This document contains no calculations or measurements, only machine-learned estimates of what each named method would give. Some random noise has been added.

For one Cr atom in an interstitial position adjacent to substitutional N in Ge (Fd-3m), the neutral-pair binding energy (positive when the pair is more stable than its separate neutral parts) expected from surrogate HSE06 is 3.2 eV.
In this work, the defect-pair binding energy (all species neutral, positive for attraction) for the Mo monovacancy paired with a single Te vacancy at nearest-neighbour distance in monolayer MoTe2 at the surrogate HSE06 level is about 1.72 eV.
The surrogate r2SCAN prediction for the separation energy per unit area (after relaxation, impurity kept on the side that minimizes the energy) of the W(110)/Nb2O5(111) (B-type pentoxide structure) interface with C impurities at 1.4e15 cm⁻² (remark: not checked against measurements) is 0.19 J/m2.
Checked the surrogate r2SCAN segregation energy per atom (most stable interface position minus a position inside the semiconductor) for Ta at an interstitial site at the interface between LaH2 (relaxed from COD 1538926) and Si(111) (remark: an idealized interface) and got -0.91 eV.
Note that the surrogate r2SCAN segregation energy (minimum dopant energy over interface sites minus its energy within the semiconductor) for an interstitial Ta atom located at the Ge(001)/amorphous Sc0.9Si0.1O1.55 boundary (remark: an idealized interface; a learned potential made the glass) is -6.0 eV.
For the H interstitial at the buried interface of Cu-covered SiGe(110) (remark: an idealized interface), the surrogate r2SCAN segregation energy per atom (most stable interface position minus a position inside the semiconductor) is -1.28 eV.
The table lists the surrogate HSE06 neutral-pair binding energy (positive when the pair is more stable than its separate neutral parts) for Ba substituting for Si in the first coordination shell of substitutional Pd in silicon as about 1.99 eV.
Checked the surrogate HSE06 complex binding energy (sum of the two neutral formation energies minus that of the neutral pair) for a defect pair in SiGe, ordered as zinc blende (the real alloy is random) with one Li atom in place of a host Ge atom next to an interstitial Sc atom and got 3.1 eV.
This section concerns the Ba/Si(001) heterointerface hosting a single P atom replacing Si (remark: an idealized interface), whose bulk-to-interface segregation energy in surrogate r2SCAN is about -0.7 eV.
Within surrogate r2SCAN, the separation energy per unit area (after relaxation, impurity kept on the side that minimizes the energy) for an overlayer of Mo(110) on A-type sesquioxide-type La2O3(0001) with 6.5e14 O atoms per square centimetre at the buried interface (remark: not checked against measurements) comes to 1.39 J/m2.
Evaluating the segregation energy (energy change on moving the dopant from inside the semiconductor to its most stable interface site) for the Sr/Si(001) heterointerface hosting interstitial Au (remark: an idealized interface) with surrogate r2SCAN gives -4.2 eV.
Method: surrogate HSE06; property: binding energy (energy released when two neutral defects form a neutral pair); structure: the nearest-neighbour configuration of the Al interstitial and one Sc atom in an interstitial position in Si (Fd-3m); value: about 1.1 eV.
The entry for a vacancy decorated with two S and two Zn on adjacent substitutional sites in germanium records the surrogate HSE06 total complex binding energy (summed formation energies of the neutral constituents minus that of the neutral cluster) as 6.5 eV.
With the surrogate r2SCAN functional, the dopant segregation energy (positive if the dopant prefers the semiconductor interior to every interface site) for Zn occupying one Si site located at the Si(111)/ErAu (relaxed from COD 1510124) boundary (remark: an idealized interface) works out to -1.5 eV.
Note on the Cu(111)/corundum-type Al2O3(0001) junction incorporating Cl at a coverage of 0.54 ML (remark: this method failed a lab check: a work of adhesion's change between two substrates): relaxed film-substrate work of separation with surrogate r2SCAN+rVV10 is 0.68 J/m².
The entry for a cluster of three Be substituted next to a vacancy in Si with one Ru atom in an interstitial position attached records the surrogate HSE06 capture energy (drop in energy on adding one neutral interstitial to the neutral cluster) as about 2.3 eV.
